Estimated by a model fitted to DFT

Within ML-predicted HSE06, Si on Zn's site next to interstitial Cu in wurtzite ZnO (P63mc) is found to have a pair binding energy for p-type limit, E_F = E_v (energy cost of separating the pair) of -1.94 eV.

Within ML-HSE06, the beryllium–yttrium complex (Be_Hf–Y_Hf) in baddeleyite-type HfO2 is found to have a pair binding energy for (Be_Hf-Y_Hf)¹⁺ formed from Be_Hf¹⁺ + Y_Hf⁰ (energy cost of separating the pair) of 1.39 eV.